compound, space group, theory, remark, result
"crystalline W₃Ir in contact with amorphous Al₂O₃, interfacial oxygen 2 nm⁻²", -, ML-r²SCAN, a learned potential made the glass; this method failed a lab check, eWF 4.60 eV
Al₂Ga, "I4/mcm, tetragonal", ML-r²SCAN, -, bulk resistivity at room temperature 6.4 μΩ-cm
In₀.₆₂₅Al₀.₃₇₅As₀.₃₇₅Sb₀.₆₂₅–AlP heterointerface (substrate: GaAs(110)), -, ML-HSE06+SOC, this method failed a lab check, band offset CBM(AlP) − CBM(In₀.₆₂₅Al₀.₃₇₅As₀.₃₇₅Sb₀.₆₂₅) 0.17 eV
SrNiO2, Pmmm, ML-r²SCAN+U+rVV10, -, bulk modulus 131 GPa
1L α-In₂Se₃ (octahedral In down) contacted by Sn (100), -, ML-r²SCAN+rVV10, -, unrelaxed interfacial cleavage energy 0.46 J/m^2
Sb₄Ir₂O₉, "Cc, monoclinic", ML-r²SCAN+U, -, hole effective mass 3.10 m0
HoAgW₂O₈, "I4̄, tetragonal", ML-r²SCAN, -, shear modulus μ 35.2 GPa
Cs₂PbGeCl₆, "Fm3̄m, cubic", ML-HSEsol, -, estimated band gap 1.81 eV